Estimates for ideal, clean interfaces

{"compound": "hcp Er(10-10)/orthorhombic Ti3B4(001) stack", "method": "surrogate r2SCAN+rVV10", "ideal work of separation (W_sep) [J/m^2]": 2.64}
{"compound": "cubic LiZn(110)/chalcopyrite CuAlTe2(103) stack", "method": "surrogate r2SCAN+rVV10", "remark": "this method failed a lab check: work of separation", "ideal work of separation (W_sep) [J/m^2]": 1.28}
{"compound": "rutile-structured MgF2(100) covered by V(110)", "method": "surrogate r2SCAN+rVV10", "remark": "this method failed a lab check: a work of adhesion's change between two substrates", "separation work [J/m^2]": 0.81}
{"compound": "orthorhombic AuSn4(010)/B2 TiRe(100) stack", "method": "surrogate r2SCAN+rVV10", "ideal work of separation (W_sep) [J/m^2]": 2.95}
{"compound": "L12 NbIr3(110)/trigonal MgO2H2(0001) stack", "method": "surrogate r2SCAN+rVV10", "remark": "this method failed a lab check: work of separation", "ideal work of separation (W_sep) [J/m^2]": 0.82}
{"compound": "P63/mmc Tl(10-10) on Cmcm Ta3N5(001)", "method": "surrogate r2SCAN+rVV10", "remark": "this method failed a lab check: work of separation", "ideal work of separation (W_sep) [J/m^2]": 0.93}
{"compound": "Pm-3m RuAl(111) on Pm-3m NiAl(111)", "method": "surrogate r2SCAN+rVV10", "ideal work of separation (W_sep) [J/m^2]": 6.74}
{"compound": "P4/mmm MnIr(110) on Cmcm ZrGe2(001)", "method": "surrogate r2SCAN+rVV10", "ideal work of separation (W_sep) [J/m^2]": 3.45}
{"compound": "cubic Ba3SnO(100)/tetragonal MoO2(001) stack", "method": "surrogate r2SCAN+rVV10", "ideal work of separation (W_sep) [J/m^2]": 1.73}
{"compound": "orthorhombic Cu2SnTe3(121)/orthorhombic GeS(100) stack", "method": "surrogate r2SCAN+rVV10", "remark": "this method failed a lab check: work of separation", "ideal work of separation (W_sep) [J/m^2]": 0.35}
{"compound": "fcc Cu(110)/monoclinic Nb2Se(001) stack", "method": "surrogate r2SCAN+rVV10", "ideal work of separation (W_sep) [J/m^2]": 1.9}
{"compound": "L12 ThRh3(111)/cubic MgTe2(100) stack", "method": "surrogate r2SCAN+rVV10", "remark": "this method failed a lab check: work of separation", "ideal work of separation (W_sep) [J/m^2]": 2.21}
{"compound": "cubic ThN(100)/cubic KHgF3(100) stack", "method": "surrogate r2SCAN+rVV10", "remark": "this method failed a lab check: work of separation", "ideal work of separation (W_sep) [J/m^2]": 5.57}
{"compound": "cubic NbC(100)/cubic LuRh2(111) stack", "method": "surrogate r2SCAN+rVV10", "ideal work of separation (W_sep) [J/m^2]": 3.07}
{"compound": "In(101) on B-ended NbB2(0001) (aluminium diboride structure)", "method": "surrogate r2SCAN+rVV10", "remark": "this method has passed no lab check, and failed one on pairs that react", "separation work [J/m^2]": 1.79}
{"compound": "L10 NbIr(110)/face-centered cubic Ag(111) stack", "method": "surrogate r2SCAN+rVV10", "ideal work of separation (W_sep) [J/m^2]": 3}